Q: What does ML-r2SCAN+rVV10 give for Sr5As2S2 (P4/mmm) (at 300 K)?
A: The isotopically pure lattice thermal conductivity is 2.49 W/(m K).

Task: estimate the ML-r2SCAN+rVV10 result for NaTmS2 (R-3m) (T = 300 K).
Answer: isotopically pure lattice thermal conductivity 5.2 W/(m K)

Task: estimate the ML-r²SCAN result for Sr6SiO8 (R3m) (T = 300 K).
Answer: isotopically pure lattice thermal conductivity 2.11 W/(m K)

Task: estimate the ML-r2SCAN+rVV10 result for BaCd2Sb2 (P-3m1).
Answer: mean lattice thermal conductivity with one isotope of each element at 300 K by the Boltzmann equation in r2SCAN 2.78 W/(m K)

Task: estimate the ML-r²SCAN result for Te2Pb3Se (P4/mbm) (temperature: 300).
Answer: mean lattice thermal conductivity with one isotope of each element at 300 K by the Boltzmann equation in r2SCAN 1.04 W/(m K)

Q: What does ML-r2SCAN+rVV10 give for InAl2P3 (Cc)?
A: The mean lattice thermal conductivity with one isotope of each element at 300 K by the Boltzmann equation in r2SCAN is 24.7 W/(m K).

Task: estimate the ML-r²SCAN result for Mg2InTaN4 (Pmn2_1) (T = 300 K).
Answer: isotopically pure lattice thermal conductivity 40 W/(m K)

Task: estimate the ML-r2SCAN+rVV10 result for CsAgThO3 (Cmcm).
Answer: mean lattice thermal conductivity with one isotope of each element at 300 K by the Boltzmann equation in r2SCAN 2.93 W/(m K)